# Output of a DFT surrogate for possibly hypothetical materials

With ML-r2SCAN, we obtain for the Zr–Ir antisite pair in ZrIr2 [I41/amd, No. 141] (charge: 0) a close anti-site pair energy of 2.67 eV.
With ML-r2SCAN, we obtain for YNi4In6 [I-42m, No. 121] an incompressibility of 99 GPa.
Calculations on a P vacancy defect in MgP2 [P43212, No. 96] (under the most favorable growth conditions for the defect) with ML-r²SCAN with HSE06 band edges (remark: further charges may be stable) yield a formation energy (EF = Eg/2) of 2.26 eV.
With ML-r2SCAN, we obtain for Ru2WO6 [P2/c, No. 13] an average electron effective mass of 2.51 mₑ.
Calculations on CdZnGe2AsP3 [P1, No. 1] with ML-HSE06 yield a predicted band gap Eg of 1.70 eV.
With ML-r2SCAN, we obtain for YSc2MgPt2 [P-3m1, No. 164] an ωp of 3.33 eV.
Calculations on the Al0.8125Ga0.1875As0.75Sb0.25–In0.0625Al0.9375As0.3125P0.6875 heterointerface (substrate: GaP(110)) with ML-HSE06 + SOC (remark: this method failed a lab check) yield a valence band discontinuity ΔEv (positive if higher in Al0.8125Ga0.1875As0.75Sb0.25) of 1.01 eV.
Calculations on the (101) face of LiFeCoPO4F4 [P21/m, No. 11] (from the bulk band edges) with ML-r2SCAN yield an ionization energy of 7.72 eV.
With ML-r2SCAN, we obtain for Cu and Au on each other's sites in AuCu [R-3m] (charge: 0) a close anti-site pair energy of 0.23 eV.
With ML-r2SCAN, we obtain for Mg2Ni9O13 [Cm] a predicted band gap Eg of 0.00 eV.
Calculations on NTeCl [Pnma, No. 62] with ML-HSE06 with spin-orbit coupling yield a predicted band gap Eg of 2.08 eV.
Calculations on Ni5GeP [P4/mmm, No. 123] with ML-r2SCAN yield an incompressibility of 210 GPa.
Calculations on the In–Ag antisite pair in Mg2AgIn3 [Pmm2, No. 25] (charge: 0) with ML-r2SCAN yield a close anti-site pair energy of 0.14 eV.
Calculations on ZnScInTe3 [P21/m, No. 11] with ML-r²SCAN+rVV10 yield a predicted band gap Eg of 0.65 eV.
Calculations on Zr–Al–Sr–O glass (25 at.% Zr, 7.5 at.% Al, 3.2 at.% Sr and 64.3 at.% O) with ML-r²SCAN+rVV10 (remark: a learned potential made the glass) yield a ΔEf of -3.57 eV/atom.
With ML-r²SCAN with HSE06 band edges, we obtain for a SrSi contact to AlGaN2(0001) (remark: this method failed a lab check) a Schottky barrier to the conduction band of 0.57 eV.
Calculations on GaAsO3 [R-3, No. 148] with ML-r²SCAN+rVV10 yield an isotopically pure average lattice thermal conductivity at room temperature (r2SCAN, BTE) of 19.5 W/(m K).
Calculations on the cubic Lu2O3(100)/orthorhombic MgB4(100) interface with ML-r²SCAN+rVV10 with HSE06 band edges yield a valence band discontinuity ΔEv (positive if higher in Lu2O3) of -4.25 eV.
Calculations on I4/mmm Cs2HgO2(101) on Fm-3m TaN(100) with ML-r²SCAN+rVV10 (remark: this method failed a lab check) yield an interfacial work of separation of 0.43 J/m2.
With ML-r2SCAN, we obtain for Mg3Ti2Sn6 [P-1, No. 2] an incompressibility of 59 GPa.
Calculations on Eu7Ag4PdRh4 [C2/m, No. 12] with ML-r2SCAN yield an electrical resistivity at 300 K of 41.8 micro-ohm cm.
Calculations on RhGa6 [Cmcm, No. 63] with ML-r2SCAN yield a predicted band gap Eg of 0.00 eV.
Calculations on Pd on Al's site in AgMg2AlTe4 [I-42m] with an ML model of the study of a defect (r²SCAN+rVV10, against HSE06's band edges) (remark: further charges may be stable) yield a defect formation enthalpy at mid-gap EF under the growth conditions most favourable to the defect of 1.64 eV.
Calculations on SrCd2As2 [Pnma] with ML-r²SCAN+rVV10 yield a formation energy of -0.71 eV/atom.
With ML-HSE06, we obtain for Rb3Ag3CdBr8 [R-3m, No. 166] a predicted band gap Eg of 3.52 eV.
Calculations on the (170) surface of La2Ho6Ga3Cu9Pd3Au [Cmcm] with ML-r2SCAN yield a WF of 3.39 eV.
Calculations on CoO2 [Pa-3] with ML-r2SCAN yield a mh of 2.16 mₑ.
Calculations on a substitutional Ge impurity at the B site in NaB3S5 [Pna21, No. 33] with an ML model of the study of a defect (r²SCAN, against HSE06's band edges) (remark: further charges may be stable) yield a defect formation enthalpy at mid-gap EF under the growth conditions most favourable to the defect of 1.42 eV.
Calculations on Bi2GeSe4 [R-3m, No. 166] with ML-r²SCAN and r²SCAN+rVV10 yield an ε_inf of 20.2.
Calculations on the AgTaO3–K0.5Na0.5TaO3 heterointerface (substrate: AgNbO3(001)) with an ML model of a dielectric-dependent hybrid + SOC (remark: this method failed a lab check) yield a conduction band discontinuity ΔEc (positive if higher in K0.5Na0.5TaO3) of -0.06 eV.
Calculations on the (110) face of Ti3WSiB7 [Cmcm, No. 63] with ML-RPBE yield an Ead of O using RPBE of -1.36 eV.
Calculations on SrMnZr2O6 [R3, No. 146] with ML-r²SCAN+U yield an average electron effective mass of 2.9 mₑ.